A fitted model's guesses (not first-principles results)

non-crystalline Y-doped B₂O₃ (23 cation % Y)
functional: ML-r²SCAN+rVV10
remark: a learned potential made the glass
formation energy: -2.89 eV/atom

non-crystalline Al-H-N (37 at.% H and 17 at.% N, balance Al, 1.986 g/cc)
functional: ML-r²SCAN+rVV10
remark: a learned potential made the glass
formation energy: -0.72 eV/atom

non-crystalline hafnium zinc yttrium oxide (Zn/(Hf+Zn+Y) = 0.25, Y/(Hf+Zn+Y) = 0.19)
functional: ML-r²SCAN+rVV10
remark: a learned potential made the glass
formation energy: -3.36 eV/atom

non-crystalline indium zinc gallium zirconium oxide (Zn/(In+Zn+Ga+Zr) = 0.24, Ga/(In+Zn+Ga+Zr) = 0.07, Zr/(In+Zn+Ga+Zr) = 0.06)
functional: ML-r²SCAN+rVV10
remark: a learned potential made the glass
formation energy: -1.88 eV/atom

amorphous W45Sn31In24 oxide
functional: ML-r²SCAN+rVV10
remark: a learned potential made the glass
formation energy: -2.02 eV/atom

amorphous Fe67Nb15B18
functional: ML-DFT (r2SCAN)
remark: a learned potential made the glass
formation energy: 0.05 eV/atom

non-crystalline aluminum magnesium niobium oxide (Mg/(Al+Mg+Nb) = 0.26, Nb/(Al+Mg+Nb) = 0.11)
functional: ML-r²SCAN+rVV10
remark: a learned potential made the glass
formation energy: -3.12 eV/atom

a-Ni-Si (38 at.% Si, balance Ni)
functional: ML-DFT (r2SCAN)
remark: a learned potential made the glass
formation energy: -0.41 eV/atom

non-crystalline silicon tantalum oxide (Si₀.₈₇Ta₀.₁₃O₂.₀₆₅)
functional: ML-r²SCAN+rVV10
remark: a learned potential made the glass
formation energy: -2.98 eV/atom

non-crystalline Si₀.₇₆₉C₀.₂₃₁:H (9 at.% H, 2.381 g/cc)
functional: ML-r²SCAN+rVV10
remark: a learned potential made the glass
formation energy: 0.23 eV/atom

non-crystalline niobium indium gallium oxide (In/(Nb+In+Ga) = 0.16, Ga/(Nb+In+Ga) = 0.09)
functional: ML-r²SCAN+rVV10
remark: a learned potential made the glass
formation energy: -2.66 eV/atom

non-crystalline zinc tungsten germanium oxide (W/(Zn+W+Ge) = 0.25, Ge/(Zn+W+Ge) = 0.24)
functional: ML-r²SCAN+rVV10
remark: a learned potential made the glass
formation energy: -1.87 eV/atom

amorphous Fe47Zr28B17Ta8
functional: ML-DFT (r2SCAN)
remark: a learned potential made the glass
formation energy: -0.03 eV/atom

amorphous Ta49Ge38Te7Nb6 oxide
functional: ML-r²SCAN+rVV10
remark: a learned potential made the glass
formation energy: -2.43 eV/atom

non-crystalline gallium titanium tungsten tin oxide (Ti/(Ga+Ti+W+Sn) = 0.28, W/(Ga+Ti+W+Sn) = 0.1, Sn/(Ga+Ti+W+Sn) = 0.08)
functional: ML-r²SCAN+rVV10
remark: a learned potential made the glass
formation energy: -2.39 eV/atom

non-crystalline AlBBiON (33.2 at.% Al, 9 at.% B, 5.2 at.% Bi, 15.2 at.% O and 37.3 at.% N)
functional: ML-r²SCAN+rVV10
remark: a learned potential made the glass
formation energy: -1.64 eV/atom

a-Fe-Si-Ni-B (19 at.% Si, 19 at.% Ni and 16 at.% B, balance Fe)
functional: ML-DFT (r2SCAN)
remark: a learned potential made the glass
formation energy: -0.11 eV/atom

non-crystalline tin indium silicon gallium oxide (In/(Sn+In+Si+Ga) = 0.13, Si/(Sn+In+Si+Ga) = 0.08, Ga/(Sn+In+Si+Ga) = 0.06)
functional: ML-r²SCAN+rVV10
remark: a learned potential made the glass
formation energy: -1.84 eV/atom

non-crystalline Te-Ge-Hf-O (cation ratio Te:Ge:Hf = 42:39:19)
functional: ML-r²SCAN+rVV10
remark: a learned potential made the glass
formation energy: -1.83 eV/atom

amorphous Ge18Sb18Te64
functional: ML-r²SCAN+rVV10
remark: a learned potential made the glass
formation energy: 0.04 eV/atom

non-crystalline tellurium zinc gallium oxide (Zn/(Te+Zn+Ga) = 0.34, Ga/(Te+Zn+Ga) = 0.11)
functional: ML-r²SCAN+rVV10
remark: a learned potential made the glass
formation energy: -1.35 eV/atom

non-crystalline Bi-Ge-S (11 at.% Ge and 8 at.% S, balance Bi)
functional: ML-r²SCAN+rVV10
remark: a learned potential made the glass
formation energy: 0.03 eV/atom

non-crystalline silicon bismuth phosphorus oxide (Bi/(Si+Bi+P) = 0.33, P/(Si+Bi+P) = 0.23)
functional: ML-r²SCAN+rVV10
remark: a learned potential made the glass
formation energy: -2.32 eV/atom

non-crystalline titanium zirconium phosphorus oxide (Zr/(Ti+Zr+P) = 0.26, P/(Ti+Zr+P) = 0.12)
functional: ML-r²SCAN+rVV10
remark: a learned potential made the glass
formation energy: -3.28 eV/atom

amorphous Sb77Nb14La9 oxide
functional: ML-r²SCAN+rVV10
remark: a learned potential made the glass
formation energy: -1.85 eV/atom

non-crystalline S-Sb (26 at.% Sb, balance S)
functional: ML-r²SCAN+rVV10
remark: a learned potential made the glass
formation energy: -0.06 eV/atom

non-crystalline S-Se-As-N (35 at.% Se, 11 at.% As and 9 at.% N, balance S)
functional: ML-r²SCAN+rVV10
remark: a learned potential made the glass
formation energy: 0.05 eV/atom

amorphous Zr26Ca21Hf46Cu7
functional: ML-DFT (r2SCAN)
remark: a learned potential made the glass
formation energy: 0.21 eV/atom

amorphous Co65Ta18Hf12Sc5
functional: ML-DFT (r2SCAN)
remark: a learned potential made the glass
formation energy: -0.03 eV/atom

amorphous Y45Co29Ti19Nb7 oxide
functional: ML-r²SCAN+rVV10
remark: a learned potential made the glass
formation energy: -3.22 eV/atom

a-Mn-Al-Co (21 at.% Al and 3 at.% Co, balance Mn)
functional: ML-DFT (r2SCAN)
remark: a learned potential made the glass
formation energy: 0.09 eV/atom

amorphous Si97Al3 oxynitride with 28% N
functional: ML-r²SCAN+rVV10
remark: a learned potential made the glass
formation energy: -2.33 eV/atom